Approximate values from a learned model for known or invented materials (not first-principles results).

When Fe(110) deposited on paratellurite-structured TeO$_{2}$(101) is calculated with ML-r²SCAN+rVV10 (remark: this method failed a lab check), the interface separation energy is 2.05 J m⁻².

When Ta(110) deposited on rock salt-structured LiF(001) is calculated with ML-r²SCAN+rVV10 (remark: this method failed a lab check), the interface separation energy is 0.33 J m⁻².

When Sb(0001) on ZrSiO4(100) (zircon structure) is calculated with ML-r²SCAN+rVV10 (remark: this method failed a lab check), the interface separation energy is 0.35 J m⁻².

We ran ML-r²SCAN+rVV10 on Mo(110) deposited on rock salt-structured LiF(001) (remark: this method failed a lab check) and found that its interface separation energy is 0.37 J m⁻².

We ran ML-r²SCAN+rVV10 on Ru(0001) deposited on V-terminated A15-structured V$_{3}$Si(001) (remark: this method failed a lab check) and found that its interface separation energy is 5.06 J m⁻².

When Pd(001) on Nb2C(01−12) (anti-CdI2 structure) is calculated with ML-r²SCAN+rVV10 (remark: this method failed a lab check), the interface separation energy is 4.38 J m⁻².

When CuPd(110) deposited on rock salt-structured CaO(001) is calculated with ML-r²SCAN+rVV10 (remark: this method failed a lab check), the interface separation energy is 1.11 J m⁻².

We ran ML-r²SCAN+rVV10 on TiN(001) on LaGaO3(120) (orthorhombic perovskite structure) (remark: this method failed a lab check) and found that its interface separation energy is 1.24 J m⁻².

We ran ML-r²SCAN+rVV10 on Y(0001) deposited on β-YF3-structured YF$_{3}$(010) (remark: this method failed a lab check) and found that its interface separation energy is 0.90 J m⁻².

We ran ML-r²SCAN+rVV10 on CuAu(101) deposited on orthorhombic perovskite-structured YAlO$_{3}$(100) (remark: this method failed a lab check) and found that its interface separation energy is 1.09 J m⁻².

When Zn(0001) deposited on CuAl2-structured Ni$_{2}$B(101) is calculated with ML-r²SCAN+rVV10 (remark: this method failed a lab check), the interface separation energy is 2.95 J m⁻².

We ran ML-r²SCAN+rVV10 on Al(111) deposited on rock salt-structured LiF(001) (remark: this method failed a lab check) and found that its interface separation energy is 0.19 J m⁻².

We ran ML-r²SCAN+rVV10 on Sn(100) deposited on bismite-structured Bi$_{2}$O$_{3}$($\bar{1}$01) (remark: this method failed a lab check) and found that its interface separation energy is 0.48 J m⁻².

When W(110) deposited on Sr-terminated cubic perovskite-structured SrMoO$_{3}$(001) is calculated with ML-r²SCAN+rVV10 (remark: this method failed a lab check), the interface separation energy is 1.46 J m⁻².

We ran ML-r²SCAN+rVV10 on Pd(001) on Si-ended Mo5Si3(110) (W5Si3 structure) (remark: this method failed a lab check) and found that its interface separation energy is 4.17 J m⁻².

We ran ML-r²SCAN+rVV10 on Mg(0001) deposited on TaN(001) (rock salt type) (remark: this method failed a lab check) and found that its interface separation energy is 1.56 J m⁻².

We ran ML-r²SCAN+rVV10 on Cu(111) deposited on TiSi$_{2}$(010) (C54 type) (remark: this method failed a lab check) and found that its interface separation energy is 3.07 J m⁻².

When Au(111) deposited on cubic perovskite-structured KMgF$_{3}$(110) is calculated with ML-r²SCAN+rVV10 (remark: this method failed a lab check), the interface separation energy is 0.43 J m⁻².

We ran ML-r²SCAN+rVV10 on Nb(110) on YB2(10−11) (aluminium diboride structure) (remark: this method failed a lab check) and found that its interface separation energy is 3.38 J m⁻².

We ran ML-r²SCAN+rVV10 on RuAl(110) deposited on spinel-structured ZnAl$_{2}$O$_{4}$(001) (remark: this method failed a lab check) and found that its interface separation energy is 1.10 J m⁻².

When Co(0001) deposited on paratellurite-structured TeO$_{2}$(100) is calculated with ML-r²SCAN+rVV10 (remark: this method failed a lab check), the interface separation energy is 1.10 J m⁻².

We ran ML-r²SCAN+rVV10 on Ru(0001) deposited on B-terminated CuAl2-structured Mo$_{2}$B(001) (remark: this method failed a lab check) and found that its interface separation energy is 5.19 J m⁻².

When Au(001) deposited on zinc blende-structured BAs(110) is calculated with ML-r²SCAN+rVV10 (remark: this method failed a lab check), the interface separation energy is 1.69 J m⁻².

When Mg(0001) deposited on rhombohedral trifluoride-structured AlF$_{3}$(10$\bar{1}$0) is calculated with ML-r²SCAN+rVV10 (remark: this method failed a lab check), the interface separation energy is 0.42 J m⁻².